These calculated values have been blurred a little, so none is exact.

In the approximate HSE06 with spin–orbit coupling description of In0.1875Al0.1875Ga0.625P/GaAs0.5P0.5 on GaP(001), the conduction band discontinuity ΔE_c (positive if higher in GaAs0.5P0.5) is 0.08 eV.
Within approximate r²SCAN+rVV10 with HSE06 band edges, the conduction band discontinuity ΔE_c (positive if higher in WSTe) for a WSTe/WSe2 van der Waals heterostructure comes to about 0.22 eV.
Checked the approximate HSE06 with spin–orbit coupling conduction band discontinuity ΔE_c (positive if higher in AlAs) for Al0.6875Ga0.3125As/AlAs on GaAs(001) and got -0.2 eV.
In approximate r²SCAN+rVV10 with HSE06 band edges, the Schottky barrier Φ_p associated with monolayer TiS3 on Ti3C2Cl2 (remark: this method failed a lab check: a barrier's change between two contacts, against spectra) is about 0.96 eV.
Turning to Al on Si's site next to As on Si's site in diamond cubic Si (Fd-3m), the approximate DFT (r2SCAN) lowest obtained energy ΔE_min at 4.52 Å defect spacing and charge 0, measured from the closest-pair configuration amounts to 0.4 eV.
System: MnF2(101) on LuPO4(110); functional: approximate r²SCAN+rVV10 with HSE06 band edges; valence band discontinuity ΔE_v (positive if higher in MnF2): 0.8 eV.
Using approximate DFT (r2SCAN), we find that the Arrhenius activation energy for diffusion for Ti-vacancy-assisted migration of Ti-site Si in hcp titanium is 3.4 eV.
With exchange and correlation described by approximate hybrid DFT (HSE06), the migration energy for two-dimensional diffusion in the (1 0 0) plane for S hopping between interstitial positions in orthorhombic yttrium fluoride (q=-2) is about 0.34 eV.
For reference, the approximate DFT (r2SCAN) segregation energy from bulk Si for substitutional Zn on Ge or Si sites at the Ge/Si(110) interface (impurity sheet density 1.59×10¹⁴ cm⁻²) is -0.88 eV.
In the approximate DFT (r2SCAN) description of Cl as an interstitial at the interface of Si0.5Ge0.5 on Ge(001) (1.55×10¹⁴ per cm²) (remark: the alloy is an ordered stand-in), the segregation energy from bulk Ge is about -0.17 eV.
The conduction band discontinuity ΔE_c (positive if higher in InOCl) for an InOCl/SiH van der Waals heterostructure, according to approximate r²SCAN+rVV10 with HSE06 band edges, is about -1.59 eV.
For a (100) twist grain boundary (Σ = 5) in copper with a monovacancy on the large-volume site, the segregation energy normalised per defect at the approximate r²SCAN (VASP, on a learned potential's structure, mesh ang: 27) level of theory is about -1.2 eV.
As for a complex of In at a substitutional site and Ge at a substitutional site in c-silicon (remark: Ge_Si–In_Si(0) may not be converged), the (0/-) charge transition level below the CBM with approximate hybrid DFT (HSE06) comes out at 0.87 eV.
Our approximate DFT (r2SCAN) estimate of the E_b for Sb_Si[+] + F_i[-] -> (Sb_Si–F_i)[0] (energy cost of separating the pair) for a complex of a F interstitial defect and a Sb atom occupying a Si lattice site in zincblende SiGe (ordered mixed crystal) (remark: F_i can rearrange into a lower defect) is 0.4 eV.
Turning to interfacial Ge occupying Al or Ga lattice sites in the Al0.25Ga0.75N/GaN(0001) heterostructure (impurity sheet density 2.85×10¹⁴ cm⁻²), the approximate hybrid DFT (HSE06) ΔE (substituting for Ga in bulk GaN, relative to the main interface site) amounts to about -0.05 eV.
Our approximate hybrid DFT (HSE06) estimate of the E_b for neutral defects (energy cost of separating the pair) for a complex of a N atom occupying an O lattice site and a Hf atom occupying an Al lattice site in θ-alumina is about 3.98 eV.
For Ba2SnO4(001) on KAuO2(010), the conduction band discontinuity ΔE_c (positive if higher in Ba2SnO4) at the approximate r²SCAN+rVV10 with HSE06 band edges level of theory is about 0.90 eV.
